A machine-learned model estimated all of the following values to approximate the stated functional; they are not calculations or measurements. Some random noise has been added.

Question: For the interface between Sb(0001) and Nb-ended aluminium diboride-type NbB2(0001) containing F at a dose of 1.3e15 cm^-2 (remark: not checked against measurements), what is the work of separation (relaxed, with the impurity staying on whichever surface gives the lower energy) in surrogate r2SCAN? Answer: about 0.13 J/m².
With exchange and correlation described by surrogate r2SCAN, the relaxed separation work (lower of the values for leaving the impurity on the film or on the substrate) for Cu(111) bonded to N-ended TaN(0001) (tungsten carbide structure) with 5.8 atoms of C per square nanometre in between (remark: not checked against measurements) is 2.2 J/m2.
Going by surrogate r2SCAN+rVV10, the relaxed work of separation for Pt(111) in contact with baddeleyite-type HfO2(001) across an interface containing 7.6 atoms of S per square nanometre (remark: this method failed a lab check: a work of adhesion's change between two substrates) should be about 0.55 J/m².
Within surrogate r2SCAN, the work of separation for Cu(111) on Sc-ended aluminium diboride-type ScB2(0001) with 1.3e15 atoms/cm² of C between them (remark: not checked against measurements) comes to 2.2 J/m2.
For Al(111)/B-ended aluminium diboride-type TaB2(0001) with Mg at a dose of 5.2e14 cm^-2 between film and substrate (remark: not checked against measurements), surrogate r2SCAN gives the relaxed interfacial work of separation as 1.47 J/m2.
In the surrogate r2SCAN description of a layer of Mg(0001) on a substrate of rock salt-type MgO(001) with Zr at a coverage of 0.89 ML sandwiched between them (remark: not checked against measurements), the work of separation (relaxed separated slabs minus the joined interface, per unit area, with the impurity on its preferred side) is 1.4 J/m².
The predicted relaxed separation energy per unit area for a film of Cu(111) on rutile-type MgF2(100) with 9.5 B atoms per square nanometre at the interface (remark: not checked against measurements), using surrogate r2SCAN, is 0.2 J/m².
Density functional theory with surrogate r2SCAN+rVV10 puts the interfacial work of separation for a layer of Cr(110) on a substrate of SiO2(111) (α-cristobalite structure) with 1.3e15 atoms/cm² of N sandwiched between them (remark: this method failed a lab check: a work of adhesion's change between two substrates) at 0.7 J/m2.
With exchange and correlation described by surrogate r2SCAN, the work of adhesion (energy per area to part the interface into relaxed surfaces, leaving the impurity where the energy is lower) for Hf-ended orthorhombic perovskite-type SrHfO3(101) coated with NiAl(110), with an amount of C equivalent to 1/2 ML at the boundary (remark: not checked against measurements) is 0.8 J/m2.
The surrogate r2SCAN+rVV10 prediction for the work of separation (relaxed separated slabs minus the joined interface, per unit area, with the impurity on its preferred side) of the interface between Ni(111) and spinel-type MgGa2O4(001) containing 1.4e15 B atoms per square centimetre (remark: this method failed a lab check: a work of adhesion's change between two substrates) is 1.7 J/m².
System: a film of Al3Sc(111) on FeB-type TiSi(001) with 0.55 ML of H at the interface (remark: not checked against measurements); functional: surrogate r2SCAN; work of separation (relaxed separated slabs minus the joined interface, per unit area, with the impurity on its preferred side): 1.5 J/m2.
